Task: estimate the ML-r2SCAN+rVV10 result for Ba4H4FCl3 (P21/c).
Answer: effective mass of a hole (m*_h) 4 m₀

Task: estimate the ML-r2SCAN+U result for FeInV2O8 (Pnnm).
Answer: effective mass of a hole (m*_h) 4 m₀

Task: estimate the ML-r2SCAN+rVV10 result for K2Tl3InBr6 (Cc).
Answer: effective mass of a hole (m*_h) 1.3 m₀

Task: estimate the ML-r2SCAN meta-GGA result for BaReH9 (Pmma).
Answer: effective mass of a hole (m*_h) 1.6 m₀

Task: estimate the ML-r2SCAN+rVV10 result for C18H12P4 (P-1).
Answer: effective mass of a hole (m*_h) 5 m₀

Task: estimate the ML-r2SCAN+rVV10 result for HgZn4Te5 (Cmc21).
Answer: effective mass of a hole (m*_h) 0.6 m₀

Task: estimate the ML-HSE06 with spin-orbit coupling where it matters, averaged at 300 K, over all directions result for Sr2ZnTiS5 (Cmc21) (carriers: holes).
Answer: direction-averaged hole mass from HSE06 1.0 m₀

Q: What does ML-r2SCAN+U give for ZnCrSeO6 (P1)?
A: The effective mass of a hole (m*_h) is 6 m₀.

Q: What does ML-r2SCAN+rVV10 give for CuC10N2H6I4Br2 (P-1)?
A: The effective mass of a hole (m*_h) is 7 m₀.

Task: estimate the ML-r2SCAN meta-GGA result for K2UO2Se2 (C2/m).
Answer: effective mass of a hole (m*_h) 3 m₀

Q: What does ML-r2SCAN meta-GGA give for Li25PdTe13 (Pmmm)?
A: The effective mass of a hole (m*_h) is 1.5 m₀.

Task: estimate the ML-r2SCAN+U result for Ca5MgMoAu6O18 (P-1).
Answer: effective mass of a hole (m*_h) 3 m₀

Q: What does ML-r2SCAN+rVV10 give for In2CuVS4 (P42/n)?
A: The effective mass of a hole (m*_h) is 1.8 m₀.

Q: What does ML-r2SCAN meta-GGA give for Li2NiRh2S6 (C2/m)?
A: The effective mass of a hole (m*_h) is 1.6 m₀.

Task: estimate the ML-r2SCAN meta-GGA result for Zn3BN3 (Pnma).
Answer: effective mass of a hole (m*_h) 1.0 m₀

Task: estimate the ML-r2SCAN meta-GGA result for Sr3Lu10Mg2O20 (Fd-3m).
Answer: effective mass of a hole (m*_h) 3.0 m₀

Q: What does ML-r2SCAN meta-GGA give for RaYAuO3 (Cmcm)?
A: The effective mass of a hole (m*_h) is 1.6 m₀.

Q: What does ML-r2SCAN meta-GGA give for Ba2Ca2Se3S (Ibam)?
A: The effective mass of a hole (m*_h) is 0.9 m₀.

Q: What does ML-r2SCAN+rVV10 give for C6H3Br3N2 (Pca21)?
A: The effective mass of a hole (m*_h) is 5 m₀.

Q: What does ML-r2SCAN meta-GGA give for MgZnC4O8 (P21/c)?
A: The effective mass of a hole (m*_h) is 5 m₀.

Q: What does ML-r2SCAN+rVV10 give for Na2TlPaSe4 (P2/m)?
A: The effective mass of a hole (m*_h) is 0.7 m₀.

Q: What does ML-r2SCAN+U give for Li2ZrTiI8 (C2)?
A: The effective mass of a hole (m*_h) is 4 m₀.

Task: estimate the ML-r2SCAN+rVV10 result for Si2SnP2H22C10Cl4 (C222).
Answer: effective mass of a hole (m*_h) 3 m₀

Task: estimate the ML-r2SCAN+rVV10 result for La3InPo2S4 (P-3m1).
Answer: effective mass of a hole (m*_h) 0.8 m₀